Estimates, from a fitted model

For each compound: ML-estimated coefficient of thermal conductivity [W/(m K)]; ML-estimated volume per atom [Å³ per atom]; ML-estimated heat of formation [eV/atom]; ML-estimated bulk modulus [GPa]; ML-estimated Debye temperature [K]
NbCu3Se0.31S3.69 | 3.16, 20.4, -0.70, 44.2, 289
Ni2Sb3Se3 | 4.25, 20.9, -0.33, 76, 253
Cr3Ag2AsO8 | 2.58, 11.28, -1.74, 157, 429
Ag3BeI3Cl2 | 0.262, 29.4, -0.64, 19.0, 111
CuGe3P4 (I-42m) | 11.4, 19.58, -0.13, 85, 430
Ge0.98Sb0.02 (Fd-3m) | 15.2, 23.2, 0.01, 70, 345
Yb1.35Sc0.65Ti2O7 | 2.18, 11.35, -3.59, 200, 559
Cs4RbPb3Cl11 | 0.428, 35.8, -1.77, 16.1, 143
AuAgRb2Cl6 | 0.70, 28.6, -1.21, 19.1, 145
LiGd0.64Lu0.36F4 | 3.55, 12.10, -4.01, 79, 360
ZrNa2TeO6 | 3.73, 11.91, -2.32, 138, 577
InO | 21.2, 17.51, -1.59, 93, 274
Re3S4Cl | 2.32, 21.0, -0.65, 26.1, 187
MoNbNd3Pr2O13 | 1.26, 14.19, -3.33, 124, 392
Pt0.97S1.9Pd0.1 | 39.9, 18.24, -0.36, 52, 246
La0.25Sm0.75Cu2Sn2 | 22.8, 20.5, -0.47, 80, 270
BiSrSeO | 1.41, 24.4, -1.72, 50, 197
K13SbSe2O14 | 1.28, 19.10, -1.73, 32.9, 281
Rb0.45Li0.45InAg0.05Te2 | 0.66, 34.1, -0.71, 19.3, 149
Ba0.11Ca0.89SnO3 | 3.53, 12.55, -2.62, 166, 548
B5AgS8 | 3.63, 18.32, -0.46, 28.8, 283
Ba9La4H4W2O19 | 1.17, 16.63, -2.79, 77, 262
CoSbSe | 6.3, 18.25, -0.37, 112, 371
RuBa2Se4 | 0.66, 28.1, -1.38, 43.7, 181
Pt4Fe3BaO12 | 4.29, 11.63, -1.32, 208, 369
PbGaLa3Se7 | 0.59, 26.8, -1.65, 52, 215
Bi2NiY6 | 2.82, 27.4, -0.65, 58, 213
Au2GaCr | 20.4, 15.92, -0.18, 128, 160
Mg2CaP2 | 6.7, 21.7, -1.12, 58, 470
TlCeTe2 | 0.91, 35.5, -1.22, 31.5, 149
Tl3Te3As | 0.374, 32.5, -0.22, 18.0, 98.0
TaPd | 37.5, 16.09, -0.34, 210, 293